Estimates, from a fitted model

Columns: ML-estimated cell parameter a [ångströms]; ML-estimated formation energy [eV per atom]; ML-estimated highest Raman-active frequency [wavenumbers]
I-43d Eu4Sb2Pb: 9.38, -1.1, 149
Fm-3m TiC0.11N0.89: 4.646, -1.7, 643
F-43m Zn0.9Mn0.1Te: 7.21, -0.58, 212
P6_3 NaHo3GeS7: 9.43, -1.8, 421
chromium diselenide (CrSe2) (Pa-3): 4.797, -0.60, 277
P63mc Pr7Nb3: 8.76, 0.00, 167
Pm-3m AlNi3N: 3.704, -0.46, 587
R3 Ag6Bi3As4S12: 8.04, -0.22, 357
P4/mmm HgBa1.88Sr0.12CaCu2O6.22: 3.904, -1.9, 616
I4_1md SmPt0.3Ni0.7Si: 4.458, -0.9, 336
Im-3m Yb4Pr7P6: 6.85, -1.3, 251
P-3m1 Sn0.97Se1.99O0.01: 3.793, -0.43, 275
F-43m HfBiLi4: 7.70, -0.40, 400
R3m CsTeCl3: 9.51, -1.3, 296
R-3m K2LiGaF6: 5.518, -3.2, 560
F-43m ScPd4Pt: 5.138, -0.53, 258
F-43m Nd4LiMg: 9.88, -0.08, 217
Fm-3m K2RbFeCl6: 10.39, -1.8, 305
I4/m PrW6O12: 8.60, -2.1, 753
P4_2/n NdIr4O4: 8.41, -1.2, 646
R-3m Ce2Ga2Ni5: 6.094, -0.55, 280
P213 Mn3Ir0.55Co0.45Si: 6.77, -0.30, 402
I4/mmm Cs2CdCoBr6: 8.88, -1.4, 209
I4/mmm LiLaCaH2O2: 3.859, -2.1, 1223